Estimated by a model fitted to DFT

Pm-3m LaB6(111) on Fd-3m PrMg2(111) by estimated r²SCAN+rVV10 -> work of interfacial separation 2.2 J/m²
ZrSiS(001) (P4/nmm)/PtS(101) (P4_2/mmc) junction by estimated r²SCAN+rVV10 (remark: this method failed a lab check: work of separation) -> work of interfacial separation 0.7 J/m²
NbGa3(101) (I4/mmm)/HoTl(100) (Pm-3m) junction by estimated r²SCAN+rVV10 -> work of interfacial separation 3.1 J/m²
Hf2Ge(101) (I4/mcm)/CdS(10-10) (P6_3mc) junction by estimated r²SCAN+rVV10 (remark: this method failed a lab check: work of separation) -> work of interfacial separation 1.6 J/m²
rutile-structured SiO2(100)–V(110) interface by estimated r²SCAN+rVV10 (remark: this method failed a lab check: a work of adhesion's change between two substrates) -> work of separation (WoS) 1.7 J/m²
Ni(100) (Fm-3m)/ScS(100) (Fm-3m) junction by estimated r²SCAN+rVV10 -> work of interfacial separation 2.4 J/m²
SrAg5(11-21) (P6/mmm)/AlGa3N4(010) (Cm) [wurtzite (11-20)] junction by estimated r²SCAN+rVV10 (remark: this method failed a lab check: work of separation) -> work of interfacial separation 1.4 J/m²
Hf5Si3(0001) (P6_3/mcm)/NdS(100) (Fm-3m) junction by estimated r²SCAN+rVV10 -> work of interfacial separation 1.9 J/m²
P63/mmc VP(10-10) on Pnma CaSc2O4(001) by estimated r²SCAN+rVV10 (remark: this method failed a lab check: work of separation) -> work of interfacial separation 1 J/m²
Ni3Se2(01-12) (R32)/CuInSe2(110) (I-42d) junction by estimated r²SCAN+rVV10 (remark: this method failed a lab check: work of separation) -> work of interfacial separation 1 J/m²
AlTaO4(010) (Pbcn)/SrCu2O2(100) (I4_1/amd) junction by estimated r²SCAN+rVV10 -> work of interfacial separation 1.2 J/m²
PdS2(001) (Pbca)/AgLaOS(001) (P4/nmm) junction by estimated r²SCAN+rVV10 -> work of interfacial separation 1 J/m²